Note: every value here is a machine-learned estimate of the named method's result; none was calculated or measured. Some random noise has been added.

For the ScSi/SiGe (110) heterointerface hosting an interstitial Cr atom (remark: an idealized interface), the best-site segregation energy (interface minus semiconductor interior) at the ML-r²SCAN level of theory is -1.81 eV.
With ML-HSE, the binding energy (neutral pair from neutral constituents, positive = bound) for a pair made of a substitutional Se impurity at the S site and a substitutional Fe impurity at the Mo site (SeS–FeMo) in 2H-MoS2 is 0.3 eV.
As for substitutional B neighboring substitutional Y in diamond-cubic germanium, the binding energy (positive if they attract) (between neutral defects) with ML-HSE comes out at about 0.7 eV.
ML-HSE predicts the binding energy (positive if they attract) (between neutral defects) for the Mo(i)-Nb(i) associate in diamond cubic Si to be 0.8 eV.
The value we adopt for the ML-HSE binding energy (positive if they attract) (between neutral defects) of an interstitial Mn atom next to Be incorporated on the Mo sublattice in 2H-MoS2 is about 3.7 eV.
The ML-r²SCAN+rVV10 result for the impurity-modified work of separation of W (110) on NbO (110) with F impurities at 9.0e14 cm⁻² where the two meet (remark: this method has passed no lab check, and failed one on pairs that react) is 0.43 J m-2.
Evaluating the segregation energy for As on a host lattice site at the interface that Si (111) forms with Mg<sub>2</sub>La (relaxed from COD 2206344) (remark: an idealized interface) with ML-r²SCAN gives about -2.02 eV.
For reference, the ML-HSE binding energy (positive if they attract) (between neutral defects) for a Cd–vacancy defect pair (Cd_Hf–V_O) in monoclinic ordered Hf0.5Zr0.5O2 (No. 7, ordered arrangement of the alloy atoms) is 5.9 eV.
The ML-r²SCAN number for the interfacial segregation energy of substitutional Sn on the Si site at the interface between TiB and Si (110) (remark: an idealized interface) is -0.2 eV.
In ML-HSE, the total binding energy (fully separated minus clustered, neutral charge states throughout) associated with a dopant-vacancy complex of composition B2SV in Ge is 2.40 eV.
What does ML-r²SCAN+rVV10 give for the work of separation after relaxation of a film of In (101) on ScPO<sub>4</sub> (100) with an amount of H equivalent to 1/4 ML at the interface (remark: this method failed a lab check: a work of adhesion's change between two substrates)? 0.5 J m-2.
Q: What is the ML-r²SCAN interface segregation energy for a single As atom replacing Si located at the Si (111)/CrGe boundary (remark: an idealized interface)? A: -0.6 eV.
For a defect pair of W in an interstitial position and Nb in an interstitial position in cadmium telluride, ML-HSE gives the association energy (neutral defects, > 0 is attractive) as 3.5 eV.
ML-HSE predicts the binding energy of the complex (positive = bound) for neutral pair from neutral constituents for a defect pair of O at an interstitial site and B at an interstitial site in zinc-blende Si0.5Ge0.5 (alloy with ordered site occupancy) to be about 1.9 eV.
Within the ML-r²SCAN approximation, the interface segregation energy (referenced to the dopant inside the semiconductor, negative if the best interface site attracts it) for Sn on the Si sublattice at an interface site in the Nb<sub>3</sub>Ge/Si (100) stack (remark: an idealized interface) takes the value -0.69 eV.
System: an interface between amorphous Ga<sub>0.7</sub>La<sub>0.3</sub>O<sub>1.5</sub> and Si (100) containing Al on the Si sublattice (remark: an idealized interface; a learned potential made the glass); functional: ML-r²SCAN; dopant segregation energy: -0.90 eV.
For the H interstitial at an interface site in the V<sub>3</sub>Pd (relaxed from COD 1523039)/Si (110) stack (remark: an idealized interface), the segregation energy (minimum dopant energy over interface sites minus its energy within the semiconductor) at the ML-r²SCAN level of theory is about -1.7 eV.
Density functional theory with ML-r²SCAN puts the interfacial dopant segregation energy for an extra Mn atom between lattice sites at the interface between TiN and Ge (110) (remark: an idealized interface) at -3.8 eV.
